The following values are all machine-learning estimates of the named functional's results, rather than calculations or measurements. Some random noise has been added.

With exchange and correlation described by surrogate r2SCAN, the segregation energy (dopant energy at the best interface site minus that inside the semiconductor) for sulfur at a site normally held by Si at the interface between TiCu2Al (relaxed from COD 1541231) and Si(110) (remark: an idealized interface) is -3.9 eV.
Based on surrogate r2SCAN, the interfacial segregation energy for the TiPt8/Si(110) interface with interstitial tantalum (remark: an idealized interface) is estimated at -1.9 eV.
When interstitial copper placed at the V3Ge (relaxed from COD 1538974)-on-Si(111) interface (remark: an idealized interface) is treated with surrogate r2SCAN, the segregation energy (best interface site versus semiconductor bulk, negative values favour pile-up) is -1.4 eV.
Our surrogate r2SCAN estimate of the best-site segregation energy for an interstitial fluorine atom in the interfacial region of Cr3Ge (A15)/SiGe(001) (remark: an idealized interface) is -1.8 eV.
According to surrogate r2SCAN, the energy of segregation (dopant at the optimal interface site minus dopant in the semiconductor) for a substitutional antimony atom at the interface of Hf3Ge2 on Si(001) (remark: an idealized interface) equals -0.6 eV.
